Estimates for ideal, clean interfaces

| Formula | Theory | Remark | Work of separation [J/m²] |
|---|---|---|---|
| WN (10-12) on a Sr2PdO3 (001) substrate | surrogate r2SCAN+rVV10 | this method failed a lab check: work of separation | 2.18 |
| I4/mmm Gd2BiO2(001) on F-43m ZnTe(100) | surrogate r2SCAN+rVV10 | this method failed a lab check: work of separation | 1.9 |